Approximate values: calculated results with some random noise added.

Checked the approximate r2SCAN+rVV10 with HSE06 band edges conduction band step from PdS2 to WSeTe for monolayer WSeTe stacked on monolayer PdS2 and got 0.7 eV.
This section concerns Bi2Te3 on SnS (remark: unreliable, as it has next to no gap), whose conduction band step from SnS to Bi2Te3 in approximate r2SCAN+rVV10 with HSE06 band edges is -2.25 eV.
Within approximate r2SCAN+rVV10 with HSE06 band edges, the conduction band step from ZrSeS to LaOBr for LaOBr on ZrSeS comes to 2.30 eV.
The conduction band step from GeBi2Te4 to SbI3 that approximate r2SCAN+rVV10 with HSE06 band edges assigns to monolayer SbI3 stacked on monolayer GeBi2Te4 is 1.10 eV.
The approximate r2SCAN+rVV10 with HSE06 band edges result for the conduction band step from MoSi2N4 to MoS2 of monolayer MoS2 stacked on monolayer MoSi2N4 is -0.2 eV.
Turning to MoTe2 on MoSe2, the approximate r2SCAN+rVV10 with HSE06 band edges conduction band step from MoSe2 to MoTe2 amounts to -0.2 eV.
The approximate r2SCAN+rVV10 with HSE06 band edges conduction band step from WSe2 to SnSe2 for monolayer SnSe2 stacked on monolayer WSe2 is -1.84 eV.
In the approximate r2SCAN+rVV10 with HSE06 band edges description of monolayer GaGeTe stacked on monolayer WSi2N4, the conduction band step from WSi2N4 to GaGeTe is -0.67 eV.
The predicted conduction band step from WSeS to BiITe for monolayer BiITe stacked on monolayer WSeS, using approximate r2SCAN+rVV10 with HSE06 band edges, is -0.5 eV.
